Surrogate-model predictions for materials that may not exist (not calculations).

| Crystal | Space group | Functional | max. atomic-sphere spin moment m_s [μB] |
|---|---|---|---|
| RbKMn2Cl6 | P21 | ML-r2SCAN+U+rVV10 | 4.39 |
| Li₂Cu₂O₃ | Cmcm, No. 63 | ML-r²SCAN | 0.60 |